{"formula": "Ge25As35Te40 glass", "xc": "ML-r²SCAN+D3", "remark": "a learned potential made the glass", "estimated band gap (tail states excluded) [eV]": 1.05}
{"formula": "rubidium thallium fluoride Rb2TlF5", "sg": "C2/m", "xc": "ML-r2SCAN", "ΔE_f [eV per atom]": -2.57}
{"formula": "AsFeTe", "sg": "P2_1/c", "xc": "ML-r2SCAN", "r2SCAN high-frequency relative permittivity": 22.0}
{"formula": "Ge45P10Te29S16 glass", "xc": "ML-r²SCAN+rVV10", "remark": "a learned potential made the glass", "formation energy per atom (E_form) [eV per atom]": 0.02}
{"formula": "amorphous Zn36Ga32In32 oxide", "xc": "ML-r²SCAN+rVV10", "remark": "a learned potential made the glass", "gravimetric density [g/cc]": 5.93}
{"formula": "Ca-Mn-Al compound CaMnAl11", "sg": "C2/m", "case": "(010) surface", "xc": "ML-r2SCAN", "surface energy per unit area [J m⁻²]": 1.01}
{"formula": "In0.1875Al0.8125As0.125Sb0.875/In0.125Al0.75Ga0.125As0.1875Sb0.8125 on In0.75Al0.25As(001)", "xc": "ML-HSE06 + spin-orbit coupling", "remark": "this method failed a lab check", "valence band offset ΔE_v (positive if lower in the second layer) [eV]": 0.04}
{"formula": "copper iron chromium selenide CuFeCr4Se8", "sg": "F-43m", "case": "Cr self-interstitial, in the growth limit that most favours this defect", "xc": "ML-r²SCAN with HSE06 band edges", "remark": "further charges may be stable", "formation energy (E_F = E_g/2) [eV]": 1.67}